Estimates only: a machine-learned model predicted what each named method would give, and no value below is a calculation or measurement. Some random noise has been added.

The predicted neutral binding energy (referenced to the two isolated neutral defects, positive if pairing is favoured) for a single Y atom replacing Ga and an extra vanadium atom between lattice sites on neighbouring sites in Ga2O3 (C2/m), using ML-estimated HSE06, is 0.5 eV.
As for the Pd-on-Si substitution next to one H atom in place of a host C atom in SiC (P63mc), the pair dissociation energy (energy needed to split the neutral pair into isolated neutral defects) with ML-estimated HSE06 comes out at about 3.93 eV.
The entry for the Se_O substitutional defect immediately neighbouring a vacancy left by a missing O atom in SnO2 (P42/mnm) records the ML-estimated HSE06 pair stabilization energy (energy saved by combining two neutral defects into a neutral complex) as 0.65 eV.
Evaluating the pair stabilization energy (energy saved by combining two neutral defects into a neutral complex) for the nearest-neighbour pair of substitutional Li on the In site and the V_As defect in In0.5Ga0.5As, with In and Ga in alternate (001) planes (the real alloy is mostly random) with ML-estimated HSE06 gives 1.2 eV.
For the neutral-pair binding energy (positive when the pair is more stable than its separate neutral parts) for one Ti atom in an interstitial position in the first coordination shell of a single Re atom replacing Ga in wurtzite GaN, the ML-estimated HSE06 value is about 0.91 eV.
The binding energy (cost of moving the two defects far apart, all species neutral) that ML-estimated HSE06 assigns to an extra Pt atom on the monolayer directly beside Cl substituting for S in monolayer MoS2 is about 2.5 eV.
Property: pairing energy (isolated neutral defects minus neutral pair, positive if bound); system: an interstitial B atom and one Ge atom in place of a host La atom side by side in rhombohedral LaAlO3; ML-estimated HSE06 value: about 3.5 eV.
For a system consisting of a complex of the Sc interstitial and substitutional O on the C site at nearest-neighbour separation in diamond (remark: all defects neutral), the ML-estimated HSE06 binding energy is 7.0 eV.
What does ML-estimated HSE06 give for the defect-defect binding energy of one Nb atom in place of a host Zn atom and an interstitial Sc atom on neighbouring sites in zinc-blende ZnS (remark: all defects neutral)? 2.02 eV.
The predicted pair stabilization energy (energy saved by combining two neutral defects into a neutral complex) for the Bi-on-In substitution next to one Li atom in an interstitial position in InP (F-43m), using ML-estimated HSE06, is 0.50 eV.
The value we adopt for the ML-estimated HSE06 binding energy (cost of moving the two defects far apart, all species neutral) of interstitial N and a single Mo atom replacing Si on neighbouring sites in ZrSiO4 (I41/amd) is 2.8 eV.
The binding energy (neutral pair relative to its separate neutral parts, positive if bound) obtained with ML-estimated HSE06 for substitutional Co on the Zn site in the first coordination shell of a vacant Zn site in zinc-blende ZnS is 3.35 eV.
In ML-estimated HSE06, the binding energy (energy released when two neutral defects form a neutral pair) associated with GeO2 (P42/mnm) containing an interstitial Na atom and the Fe interstitial as nearest neighbours is 0.4 eV.
The ML-estimated HSE06 value of the defect-defect binding energy for Si on the O sublattice adjacent to the Ga_Sn substitutional defect in litharge-type SnO (remark: all defects neutral) is 1.0 eV.
For a pair of adjacent defects in SrTiO3 (I4/mcm) comprising the Zr_Ti substitutional defect and the F-on-O substitution, the ML-estimated HSE06 neutral-state binding energy is 0.68 eV.
Here the pairing energy (isolated neutral defects minus neutral pair, positive if bound) for an extra Hf atom between lattice sites captured by the Cu vacancy in cuprite Cu2O is given by ML-estimated HSE06 as 3.0 eV.
